Machine-learning estimates, not calculations

We ran surrogate r2SCAN+rVV10 on AlB2-type YSi2 (10-10) deposited on Zr2Ni (101) and found that its ideal work of separation is 3.5 J/m^2.

We ran surrogate r2SCAN+rVV10 on NiSb (0001) deposited on SmRh (111) and found that its ideal work of separation is 3.3 J/m^2.

When hexagonal Si3N4 (11-20) deposited on Te (10-10) is calculated with surrogate r2SCAN+rVV10, the ideal work of separation is 1 J/m^2.

We ran surrogate r2SCAN+rVV10 on Pnma NaMgF3(101) on P63mc GaN(11-20) and found that its ideal work of separation is 1.5 J/m^2.

We ran surrogate r2SCAN+rVV10 on Fd-3m LuRh2(100) on Aem2 Bi2TeO5(100) (remark: this method failed a lab check: work of separation) and found that its ideal work of separation is 2.1 J/m^2.

When Ti (0001) deposited on Rb2Te (110) is calculated with surrogate r2SCAN+rVV10 (remark: this method failed a lab check: work of separation), the ideal work of separation is 0.9 J/m^2.

We ran surrogate r2SCAN+rVV10 on Sb2Te (0001) deposited on TiTc (111) and found that its ideal work of separation is 3.5 J/m^2.

When R32 Ni3Se2(10-11) on Pm-3m YAg(100) is calculated with surrogate r2SCAN+rVV10, the ideal work of separation is 3 J/m^2.

When Sn (110) deposited on Cs2O (10-14) is calculated with surrogate r2SCAN+rVV10 (remark: this method failed a lab check: work of separation), the ideal work of separation is 0.8 J/m^2.

When Ag(001) on Li2O(110) (antifluorite structure) is calculated with surrogate r2SCAN+rVV10 (remark: this method failed a lab check: a work of adhesion's change between two substrates), the ideal work of separation is 0.8 J/m^2.

When Zn (0001) on AlN (10−10) is calculated with surrogate r2SCAN+rVV10 (remark: this method failed its lab check), the ideal work of separation is 1.5 J/m^2.

When CoSi (100) deposited on HfRu (110) is calculated with surrogate r2SCAN+rVV10, the ideal work of separation is 4.2 J/m^2.